Surrogate-model predictions for real and hypothetical materials.

Task: estimate the ML-r2SCAN with HSE06 band edges result for a Hᵢ center in In₃O₄P (P6₃, hexagonal) (in the growth regime where the defect forms most readily) (remark: further charges may be stable).
Answer: formation energy with Fermi level in mid gap 1.50 eV

Q: What does ML-r2SCAN+rVV10 with HSE06 band edges give for Pt on Se's site in CuHg2AlSe4 (I-4) (in the growth that favours it most) (remark: further charges may be stable)?
A: The formation energy with Fermi level in mid gap is 2.03 eV.